The (0 0 1) face of NaYSiO4 (sodium yttrium orthosilicate) (Pnma) (from the bulk band edges) was studied in ML-HSE06 hybrid DFT, where its ionization energy equals 7.2 eV. R-3m Bi2Te3(0001) on P4/nmm BaHBr(001) was studied in ML-r2SCAN+rVV10 (remark: this method failed a lab check), where its work of separation equals 0.2 J/m². InZr3S (Cmcm) was studied in ML-r2SCAN+rVV10, where its plasma frequency equals 3.1 eV. V_C (q = 0) in Sn2Zr3HfC2 (R-3m) (μ_C at the C-rich limit) was studied in ML-r2SCAN meta-GGA, where its formation energy equals 3.1 eV.